Surrogate-model predictions

Within ML-estimated HSE06, interstitial vanadium neighboring a native O interstitial in alpha-quartz SiO2 [P3_221] is found to have an association energy ((O_i-vanadium_i)[1-] formed from O_i[2-] + vanadium_i[1+], positive = bound) of 3.39 eV.
The first-neighbour pair formed by a single P atom replacing Hf and the N_O substitutional defect in polar orthorhombic HfO2 was studied in ML-HSE06, where its energy gain upon N_O(+3) + P_Hf(+1) → N_O–P_Hf(+4) equals 1.51 eV.
The As_Te–V_Te complex carrying total charge +1 in ZnTe [F-43m] (zinc-blende) was studied in estimated r2SCAN, where its rate-limiting migration barrier equals 1.59 eV.
The nearest-neighbour configuration of a single S atom replacing N and Na at an interstitial site in hexagonal GaN was studied in estimated HSE06, where its binding energy (positive if they attract) (between neutral defects) equals -0.42 eV.
Within ML-estimated r2SCAN, interstitial Bi atoms in charge state -1 in β-Si3N4 is found to have a migration barrier of 0.29 eV.
Al atom at an interstitial site in charge state -1 in MgO [Fm-3m] (rock-salt) was studied in surrogate HSE06, where its diffusion barrier equals 1.23 eV.
Substitutional calcium on the germanium sublattice paired with fluorine in place of one oxygen atom in quartz-type GeO2 was studied in ML-predicted HSE06, where its binding energy for all-neutral constituents equals 4.89 eV.
Within ML-HSE06, the nearest-neighbour configuration of Cl at a site normally held by As and Mn at a site normally held by Ga in cubic GaAs (remark: shallow levels aren't counted) is found to have a transition level above valence band (+1/0) of 1.11 eV.